Rough figures, taken from calculations and perturbed at random.

At the approximate r2SCAN (VASP, unrelaxed, k points: 4, spin orbit: False) level, the electron injection barrier shift for substitutional In on Ge site 3 of plane 3, with 2 Ge and 2 Si nearest neighbors, in sample 10 of an amorphous Ti0.50(Si,Ge)0.50 contact to Si0.5Ge0.5 is 0.4 eV.
The entry for Sb_Si at the a-Ti0.50Si0.50/Si contact (sample 10, plane 1, site 2, neighbours: 2 Ti, 2 Si) records the approximate HSE06 (VASP, unrelaxed) electron injection barrier shift as -0.33 eV.
With approximate r2SCAN (VASP, relaxed), the electron injection barrier shift for substitutional Sb on Ge site 5 of plane 4, with 3 Ge and 1 Si nearest neighbors, in wide sample 6 of an amorphous Ti0.50(Si,Ge)0.50 contact to Si0.5Ge0.5 is -0.27 eV.
The predicted electron injection barrier shift for P_Si at the a-Pt0.50Si0.50/Si contact (plane 3, site 1, 4 Si neighbours, sample 3), using approximate HSE06 + SOC, is about -0.82 eV.
Question: For the phosphorus dopant replacing germanium at film site 3, next to 5 Ti and 2 Ge atoms, in sample 1 of an amorphous Ti0.50Ge0.50 contact to germanium, what is the electron injection barrier shift in approximate r2SCAN (VASP, unrelaxed)? Answer: about -0.10 eV.
The approximate r2SCAN (VASP, relaxed) result for the electron injection barrier shift of In for Si in plane 2 (site 3, with 2 Ni, 2 Ge and 2 Si as neighbours) at a contact of amorphous Ni0.50(Si,Ge)0.50 on Si0.5Ge0.5, sample 3 is about -0.04 eV.
For reference, the approximate r2SCAN (VASP, relaxed) electron injection barrier shift for B for Ge in plane 2 (site 7, with 1 Ti, 2 Ge and 1 Si as neighbours) at a contact of amorphous Ti0.50(Si,Ge)0.50 on Si0.5Ge0.5, wide sample 9 is 0.02 eV.
Property: electron injection barrier shift; system: B substituting for Si in atomic layer 1 (site 1, coordinated by 1 Ti, 1 Ge and 3 Si) in sample 18 of an amorphous Ti0.50(Si,Ge)0.50 contact on Si0.5Ge0.5; approximate r2SCAN (VASP, relaxed, k points: 4) value: about 0.1 eV.
The approximate HSE06 + SOC prediction for the electron injection barrier shift of the Si0.5Ge0.5/amorphous Ti0.50(Si,Ge)0.50 interface (sample 1) with As in place of Si at site 1 of layer 3 (neighboring atoms: 2 Ge and 2 Si) is about -0.71 eV.
The approximate HSE06 + SOC prediction for the electron injection barrier shift of B for Si in plane 4 (site 1, with 4 Si as neighbours) at a contact of amorphous Ti0.50Si0.50 on Si, sample 5 is 0.67 eV.
For the electron injection barrier shift of Sn for Si in plane 4 (site 1, with 4 Si as neighbours) at a contact of amorphous Mo0.33Si0.67 on Si, sample 3, approximate r2SCAN (VASP, relaxed, k points: 4, spin orbit: False) yields -0.07 eV.
For the selenium dopant replacing silicon at film site 2, next to 5 Ti and 3 Si atoms, in sample 1 of an amorphous Ti0.50Si0.50 contact to silicon, the electron injection barrier shift at the approximate r2SCAN (Ansatz, on VASP's structure) level of theory is about 0.2 eV.
Approximate HSE06 + SOC puts the electron injection barrier shift for B for Si in plane 2 (site 1, with 1 Ge and 3 Si as neighbours) at a contact of amorphous Ti0.50(Si,Ge)0.50 on Si0.5Ge0.5, sample 13 at about 0.1 eV.
According to approximate r2SCAN (VASP, relaxed), the electron injection barrier shift for the Si0.5Ge0.5/amorphous Ti0.50(Si,Ge)0.50 interface (sample 15) with P in place of Si at site 1 of layer 2 (neighboring atoms: 2 Ge and 2 Si) equals about -0.3 eV.
Going by approximate HSE06 + SOC, the electron injection barrier shift for P for Si in plane 5 (site 3, with 4 Si as neighbours) at a contact of amorphous Ti0.50Si0.50 on Si, wide sample 3 should be -0.38 eV.
Note that the approximate r2SCAN (VASP, relaxed) electron injection barrier shift for sample 3 of the Si0.5Ge0.5/amorphous Ti0.50(Si,Ge)0.50 junction with Sb in place of Si at site 1 of plane 2 (coordination shell: 4 Si) is about -0.25 eV.
The approximate HSE06 + SOC value of the electron injection barrier shift for Sn for Si in plane 1 (site 4, with 4 Ti and 3 Si as neighbours) at a contact of amorphous Ti0.50Si0.50 on Si, sample 1 is 0.0 eV.
